Calculated results with some random noise added

crystal & symmetry & case & theory & result \\
\hline
wurtzite AlN & P63mc & Hf occupying one Al site adjacent to C substituting for N & approximate HSE06 & energy gain upon C_N(-1) + Hf_Al(0) → C_N–Hf_Al(-1) 0.25 eV \\
crystalline InGaZnO4, with Ga and Zn ordered in rows & - & vacant O site with Hf occupying one In site as its nearest neighbour & approximate HSE06 & +3/+1 charge-state transition energy above the VBM 2.98 eV \\